Predictions of a model fitted to DFT (not calculations):

formula & functional & remark & electron barrier height [eV] \\
\hline
InP (001) covered by Ta$_{5}$Sb$_{4}$ & ML-r2SCAN with HSE06 band edges & this method failed a lab check & 0.42 \\
SiGe (110) covered by WC & ML-r2SCAN with HSE06 band edges & this method failed a lab check & 0.60 \\
BeTe (001) covered by MgLa & ML-r2SCAN with HSE06 band edges & this method failed a lab check & 1.03 \\
MoPt2Si3 on AlAs(001) & ML-r2SCAN with HSE06 band edges & this method failed a lab check & 1.00 \\
H-terminated diamond (001) covered by MgGa$_{2}$ & ML-r2SCAN with HSE06 band edges & this method failed a lab check & 4.70 \\
InGaP$_{2}$ (001) covered by VPt$_{3}$ & ML-r2SCAN with HSE06 band edges & this method failed a lab check & 0.85 \\
CdSe (000$\bar{1}$) covered by IrGe & ML-r2SCAN with HSE06 band edges & this method failed a lab check & 0.10 \\
ZnO (0001) covered by Ru$_{2}$B$_{3}$ & ML-r2SCAN with HSE06 band edges & this method failed a lab check & -0.54 \\
AlN (000$\bar{1}$) covered by TaMoN & ML-r2SCAN with HSE06 band edges & this method failed a lab check & 2.26 \\
Ti3Cu4 on 4H-SiC(000-1) & ML-r2SCAN with HSE06 band edges & this method failed a lab check & 1.13 \\
AlGaN$_{2}$ (000$\bar{1}$) covered by CrB & ML-r2SCAN with HSE06 band edges & this method failed a lab check & 1.29 \\
AlAs (001) covered by HfB$_{2}$ & ML-r2SCAN with HSE06 band edges & this method failed a lab check & 0.71 \\
LaS on InAs(001) & ML-r2SCAN with HSE06 band edges & this method failed a lab check & -0.49 \\
RuAl on GaN(0001) & ML-r2SCAN with HSE06 band edges & this method failed a lab check & 1.29 \\
VP on diamond(110) & ML-r2SCAN with HSE06 band edges & this method failed a lab check & 4.24 \\
In$_{2}$AsP (110) covered by AuCu$_{3}$ & ML-r2SCAN with HSE06 band edges & this method failed a lab check & 0.00 \\